{"compound": "SbAsO4 homobilayer", "method": "ML-r²SCAN+rVV10", "remark": "this method failed a lab check", "work of separation [J/m²]": 0.436}
{"compound": "In2PtS4 homobilayer", "method": "ML-r²SCAN+rVV10", "remark": "this method failed a lab check", "work of separation [J/m²]": 0.428}
{"compound": "AgS2I homobilayer", "method": "ML-r²SCAN+rVV10", "remark": "this method failed a lab check", "work of separation [J/m²]": 0.273}
{"compound": "Ta2NiS6 homobilayer", "method": "ML-r²SCAN+rVV10", "remark": "this method failed a lab check", "work of separation [J/m²]": 0.328}